Learned estimates of DFT results for real and hypothetical materials (not calculations):

Calculations on (Sn,W)Ox-inserted amorphous SiO2/HfO2 (inserted cations: 75% Sn, 25% W) with ML-r²SCAN (remark: a learned potential made the glass; this method failed a lab check; the HfO2 is largely crystalline) yield a gate threshold voltage shift of -0.129 V. Calculations on (Nb,Ga)Ox-inserted amorphous SiO2/HfO2 (inserted cations: 75% Nb, 25% Ga) with ML-r²SCAN (remark: a learned potential made the glass; this method failed a lab check; the HfO2 is largely crystalline) yield a gate threshold voltage shift of -0.093 V. Calculations on (Ba,Eu)Ox-inserted amorphous SiO2/HfO2 (inserted cations: 50% Ba, 50% Eu) with ML-r²SCAN (remark: a learned potential made the glass; this method failed a lab check; the HfO2 is largely crystalline) yield a gate threshold voltage shift of -0.968 V. Calculations on (C,Y)Ox-inserted amorphous SiO2/HfO2 (inserted cations: 50% C, 50% Y) with ML-r²SCAN (remark: a learned potential made the glass; this method failed a lab check; the HfO2 is largely crystalline) yield a gate threshold voltage shift of -0.421 V.